Estimates, from a fitted model

Table. ML-estimated static dielectric constant.
Cs1 O12 Ta4 Tb1: 34
Be0.1Mg0.9O: 10
Ag2 K2 O13 Sm4 Ta2: 26
In1 O6 Ta1 Ti1: 37
Ba2 Ge2 Ni1 O7: 9
Fe0.6975Al0.2325O: 16
Fe3 Mn2 O15 Se3 Ta1: 15
Nb2 O7 Rb1 Tb1: 50
Br1 O1 Tb1: 13
Ba2Mg0.3Zn0.7Ge2O7: 9
Ag2 O10 S1 Se2: 7.8
Fe2.397Mn0.5292Cd0.0588O4: 18
Ga1 O3 Sm1: 20
Pt1 S4 Sc2: 15
O6 Pb1 Sn1 Sr2: 19
Fe1 S6 Tm3: 14
Br4 Ga2 O6 Pb1: 9
Ba2InNbMo0.02O2.424S3.636: 25
CaHAgO: 14
Ca2 O6 P1 Sc1: 17
As2 Ce1 H2 O6: 8
La2Zr1.9Ce0.1O7: 27
Ba2 Cl2 Cu1 O2: 9
MgLaFeO4: 22